Compound & Space group & Case & Method & Remark & Result \\
\hline
LaNbAlN3O12 & Pc & - & ML-HSE & - & estimated VBM–CBM gap 4.36 eV \\
AlAs0.875P0.125/AlAs0.8125Sb0.1875 heterojunction on a (001) GaAs substrate & - & - & ML-HSE06 with spin–orbit coupling & this method failed a lab check & valence-band offset (first layer minus the second layer) -0.47 eV \\
Ag3Mo on amorphous Al2O3 & - & - & ML-r²SCAN & a learned potential made the glass & unrelaxed W_sep 0.63 J/m² \\
amorphous Sr63Si18Al19 oxide & - & - & ML-HSE & a learned potential made the glass & estimated gap with tail states 4.64 eV \\
MgSe2 & Pa-3 & substitutional P impurity at the Se site, in the growth that favours it most & ML-r2SCAN with HSE06 band edges & further charges may be stable & defect formation energy at mid-gap 1.90 eV \\
Th2AlPdSn4 & Amm2 & - & ML-r²SCAN & - & plasma frequency ω_p 3.04 eV \\
Ni(Ru) alloy at 900 K & - & - & ML-r²SCAN & - & free energy change per solute atom on segregation from the bulk to grain boundaries -0.23 eV \\
HgZn4Se5 & I-4m2 & migration of the Zn vacancy, ion charge: 2, path: the easiest & ML-r2SCAN on a learned potential's paths & - & migration energy barrier 1.23 eV \\
Pd (001) on top of GaPO4 (01−12) & - & - & ML-r2SCAN+rVV10 & this method failed a lab check & separation work 0.93 J/m² \\
Cu3Co3Te8 & R-3m & (01-15) facet & ML-r²SCAN & - & surface energy 0.50 J/m² \\
P63/mmc Al5C3N(0001) on C2/c BiVO4(110) & - & - & ML-r2SCAN+rVV10 with HSE06 band edges & - & valence-band offset (film minus the substrate) 1.92 eV \\
F-43m HoAuSn(110) on Pca21 CoAsS(120) & - & - & ML-r2SCAN+rVV10 & this method failed a lab check & ideal work of separation (W_sep) 1.90 J/m² \\
TiNi deposited on CdSe (10-10) & - & - & ML-r²SCAN & - & specific interfacial energy -0.04 J/m² \\
C32H30Se2 & P-1 & - & ML-r2SCAN+rVV10 & - & conduction-band effective mass 3.4 m_0 \\
glassy Se0.49Te0.29Sb0.13Ga0.09 & - & - & ML-HSE & a learned potential made the glass & estimated bandgap energy with band tails omitted 1.41 eV \\
MgPNF12 & Pna21 & - & ML-r2SCAN+rVV10 & without LO-TO splitting & highest Γ-point phonon frequency 1370 1/cm \\
Ir5Si3 & R-3m & (10-14) facet & ML-r²SCAN & - & work function Φ 5.03 eV \\
Ca3La2Ni7 & P-3m1 & Ni hopping between interstitial positions, path: the easiest & ML-r2SCAN on a learned potential's paths & - & migration energy barrier 0.66 eV \\
glassy Al0.52Si0.38Zr0.1O1.74 & - & - & ML-r2SCAN+rVV10 & a learned potential made the glass & energy of formation from the elements -3.13 eV/atom \\
Ba2SbH & P4/nmm & (111) surface & ML-r²SCAN & - & surface energy 0.45 J/m² \\
Ba2IrN & I-42d & - & ML-r2SCAN+rVV10 & - & incompressibility 45.6 GPa \\
NiAgAs & P-62m & - & ML-HSE & - & estimated VBM–CBM gap 0.00 eV \\
Ba5Ca5Se8S2 & P-1 & Li on Ca's site & ML-r2SCAN with HSE06 band edges & further charges may be stable & acceptor ionization energy (0/1-) 0.52 eV \\
Ir5Zn3 & Cmmm & (010) facet & ML-r²SCAN & - & surface energy 1.82 J/m² \\
Ba3Pu2S7 & P63/m & - & ML-r2SCAN+rVV10 & without LO-TO splitting & highest Γ-point phonon frequency 327 1/cm \\
gold & Fm-3m & lanthanum dissolved at low concentration & ML-r²SCAN & - & enthalpy of solution from the pure element -2.16 eV \\
Fe5N6 & P63/mcm & N migration by the vacancy mechanism, path: the easiest & ML-r2SCAN on a learned potential's paths & - & migration energy barrier 1.34 eV \\
MgAl2SiN4 & I-42m & (102) surface & ML-r²SCAN & - & VBM depth below vacuum 5.18 eV \\
Ti6BiRh6 & Cmcm & - & ML-r²SCAN & without LO-TO splitting & highest Γ-point phonon frequency 294 1/cm \\
TiIrP & F-43m & - & ML-r²SCAN & - & estimated VBM–CBM gap 1.16 eV \\
glassy S-Te-Ga (40 at.% Te and 10 at.% Ga, balance S) & - & - & an ML model of a learned potential & - & density ρ 4.27 g cm⁻³ \\
Mo3Ga (100) [Pm-3n] contact to B (01-12) [R-3m] & - & - & ML-r2SCAN+rVV10 with HSE06 band edges & this method failed a lab check & barrier height Φ_Bn 1.27 eV \\